Surrogate-model predictions (not first-principles results).

Calculations on rhombohedral strontium magnesium titanium sulfide (Sr3MgTiS6) (space group R-3c, No. 167) with ML-r²SCAN+rVV10 yield a hole effective mass along c of 0.81 m_e.